Rough figures, taken from calculations and perturbed at random

compound & space group & system & functional & remark & transition level above valence band (-2/-3) [eV] \\
\hline
monoclinic HfO$_2$ & P2$_1$/c, No. 14 & pair made of Hf-site W and a Hf vacancy defect (W$_{Hf}$–Vac$_{Hf}$) & approximate HSE06 & W_Hf–v_Hf can rearrange into a lower defect & 4.05 \\